Estimated by a model fitted to DFT

crystal	space group	case	theory	remark	result
La2O3	P-3m1	interstitial Bi atoms, q = +1, hexagonal	ML-r2SCAN	-	rate-limiting migration barrier 0.78 eV
tetragonal GeO2	-	complex of P replacing a Ge atom and Zr at a Ge site	surrogate HSE06	-	binding energy for P_Ge(+1) + Zr_Ge(0) → P_Ge–Zr_Ge(+1) 0.24 eV
tetragonal SrTiO3	-	W_i [+2]	ML-HSE06	-	migration energy 1.95 eV
4H-SiC	-	complex formed by interstitial nickel and vanadium on the silicon site	surrogate HSE06	-	Eb (positive means attraction) for neutral pair from neutral constituents 0.79 eV
SnO2	P42/mnm	Y_Sn + V_Sn complex carrying total charge -5, rutile	surrogate HSE06	-	hopping barrier for long-range diffusion 2.74 eV
theta-Al2O3	-	Sn on the Al sublattice directly beside the Ba_Al substitutional defect	ML-HSE06	-	energy released by the reaction Ba_Al(-1) + Sn_Al(-1) → Ba_Al–Sn_Al(-2) -0.06 eV
zinc-blende GaP	F-43m	S on P's site next to interstitial K	ML-predicted HSE06	-	energy lowering upon pairing, S_P(+1) + K_i(+1) + 2 e⁻ → S_P–K_i(0) -0.05 eV
diamond	-	vacancy-mediated Hf_C (V_C partner) [+1]	ML-predicted r2SCAN	-	diffusion barrier 9.36 eV
zinc-blende InP	-	C_In-La_In pair	ML-HSE06	-	binding energy (positive if they attract) (between neutral defects) 0.48 eV
monoclinic ZrO2	-	Be at an interstitial site paired with Ta occupying one Zr site at nearest-neighbour distance	ML-predicted HSE06	shallow levels aren't counted	transition level above valence band (-1/-2) 5.13 eV
ZnS	-	interstitial Pd atom in charge state 0, zinc-blende	ML-estimated HSE06	-	migration barrier 0.56 eV
zinc-blende CdTe	-	F_i in charge state -1	ML-estimated HSE06	-	migration barrier 0.91 eV
bixbyite Sc2O3	-	substitutional Nb on the Sc sublattice diffusing with a Sc vacancy with charge -1	ML-estimated r2SCAN	-	activation energy for migration 3.39 eV
YOF	-	Hf_i in charge state +2, rhombohedral	ML-HSE06	-	migration barrier 2.04 eV
zincite (ZnO)	-	Cu_Zn substitutional defect and the Cr_i defect side by side	estimated HSE06	-	binding energy (positive if they attract) (Cu_Zn(0) + Cr_i(0) → Cu_Zn–Cr_i(0)) 1.14 eV
monoclinic HfO2	-	F_i-Mn_i complex	surrogate HSE06	shallow levels aren't counted	ε(-1/-2) − E_V 4.61 eV
wurtzite BeO	-	first-neighbour pair formed by a single Ta atom replacing Be and Ge at a site normally held by Be	estimated HSE06	-	charge-conserving binding energy for Ge_Be(-1) + Ta_Be(-1) → Ge_Be–Ta_Be(-2) 1.95 eV
bixbyite Y2O3	-	nearest-neighbour pair of the Co interstitial and the Co_i defect	ML-predicted HSE06	-	binding energy for Co_i(0) + Co_i(+1) → Co_i–Co_i(+1) 0.28 eV
InGaZnO4	P2/m	Na_In-W_In pair, an ordered alloy	ML-HSE06	shallow levels aren't counted	(+1/0) level measured from the valence band maximum 2.73 eV
wurtzite GaN	P63mc	nearest-neighbor pair of a Cu_i interstitial and Mn replacing a Ga atom	estimated HSE06	shallow levels aren't counted	+2/+1 charge-state transition energy above the VBM 0.39 eV
alpha-quartz SiO2	-	nearest-neighbor pair of a Cu_i interstitial and yttrium on the silicon site	ML-estimated HSE06	-	binding energy with the Fermi level at mid-gap 1.65 eV
anatase (TiO2)	-	nearest-neighbour configuration of a single Zn atom replacing Ti and a single Li atom replacing Ti	ML-estimated HSE06	shallow levels aren't counted	transition level above valence band (-1/-2) 1.42 eV
cubic BAs	F-43m	complex of Fe on the B site and a H interstitial	estimated HSE06	-	association energy for Fe_B(-1) + H_i(-1) → Fe_B–H_i(-2) -0.18 eV
zinc-blende AlAs	-	Si atom at an interstitial site in the +2 charge state	surrogate r2SCAN	-	kinetic barrier to long-range diffusion 1.23 eV